# Machine-learning estimates for materials that may not exist

Within ML-r2SCAN, ScCoAsO (space group No. 129) is found to have an elastic constant (C13) of 70 GPa.

MgGaCrO$_{4}$ (space group No. 91) was studied in ML-r2SCAN+U+rVV10, where its elastic constant (C13) equals 154 GPa.

Within ML-r2SCAN, Lu2Ti3Si4 (space group P21/c) is found to have an elastic constant (C13) of 56 GPa.

NaScGa3CuSi (space group P21/m) was studied in ML-r2SCAN, where its elastic constant (C13) equals 35 GPa.

Within ML-r2SCAN, LuMg6Bi3Se9O3 (space group Cmc21) is found to have an elastic constant (C13) of 36 GPa.

Mn$_{4}$FeTe (space group No. 15) was studied in ML-r2SCAN, where its elastic constant (C13) equals 35 GPa.

Within ML-r2SCAN, CuSnS (space group No. 31) is found to have an elastic constant (C13) of 50 GPa.

Within ML-r2SCAN, ZrFeCoSi2 (space group I-4m2) is found to have an elastic constant (C13) of 120 GPa.

TiGa6Ag2GeS13 (space group P-1) was studied in ML-r2SCAN, where its elastic constant (C13) equals 21 GPa.

ZnBiMo$_{10}$ (space group No. 5) was studied in ML-r2SCAN, where its elastic constant (C13) equals 138 GPa.

ZrVZn$_{2}$ (space group No. 65) was studied in ML-r2SCAN, where its elastic constant (C13) equals 80 GPa.

Ag$_{2}$MgPt$_{4}$In (space group No. 123) was studied in ML-r2SCAN, where its elastic constant (C13) equals 144 GPa.

Within ML-r2SCAN+rVV10, Sn$_{2}$Cr$_{2}$Se$_{5}$ (space group No. 164) is found to have an elastic constant (C13) of 24 GPa.

Within ML-r2SCAN, Ba$_{3}$TaCuO$_{2}$F$_{8}$ (space group No. 2) is found to have an elastic constant (C13) of 43 GPa.

TaAl$_{4}$Si$_{3}$ (space group No. 140) was studied in ML-r2SCAN, where its elastic constant (C13) equals 61 GPa.

Zr3RhAl3Au2 (space group P-62m) was studied in ML-r2SCAN, where its elastic constant (C13) equals 121 GPa.

Y$_{3}$GaO$_{6}$ (space group No. 36) was studied in ML-r2SCAN, where its elastic constant (C13) equals 91 GPa.

Within ML-r2SCAN, KYU$_{2}$O$_{8}$ (space group No. 15) is found to have an elastic constant (C13) of 74 GPa.

Within ML-r2SCAN, La6Nb6Ge6CO2 (space group C2/m) is found to have an elastic constant (C13) of 61 GPa.

Within ML-r2SCAN, Cr$_{6}$AlP$_{4}$ (space group No. 187) is found to have an elastic constant (C13) of 55 GPa.

Within ML-r2SCAN, ZrAl2Zn (space group P4mm) is found to have an elastic constant (C13) of 67 GPa.

Within ML-r2SCAN, TcTa5C6 (space group C2/m) is found to have an elastic constant (C13) of 206 GPa.

YFe2W2C (space group P4/mmm) was studied in ML-r2SCAN, where its elastic constant (C13) equals 98 GPa.

Within ML-r2SCAN, Zr$_{3}$CoRh$_{2}$Al$_{3}$ (space group No. 189) is found to have an elastic constant (C13) of 140 GPa.

Within ML-r2SCAN, SrCoNiN$_{2}$ (space group No. 119) is found to have an elastic constant (C13) of 62 GPa.

Within ML-r2SCAN, Mg$_{5}$Zr$_{3}$ (space group No. 31) is found to have an elastic constant (C13) of 33 GPa.

Within ML-r2SCAN, Ag$_{4}$Al (space group No. 87) is found to have an elastic constant (C13) of 99 GPa.

Within ML-r2SCAN, Sc$_{6}$AgZn$_{5}$ (space group No. 65) is found to have an elastic constant (C13) of 67 GPa.

La$_{5}$HgS$_{4}$ (space group No. 12) was studied in ML-r2SCAN+rVV10, where its elastic constant (C13) equals 52 GPa.

ZnCrTiO6 (space group P-31c) was studied in ML-r2SCAN, where its elastic constant (C13) equals 82 GPa.

Mg2BaAu2 (space group P4/mbm) was studied in ML-r2SCAN, where its elastic constant (C13) equals 38 GPa.

Y$_{4}$Ho$_{2}$Mn$_{3}$Fe$_{2}$CoC$_{3}$ (space group No. 143) was studied in ML-r2SCAN, where its elastic constant (C13) equals 48 GPa.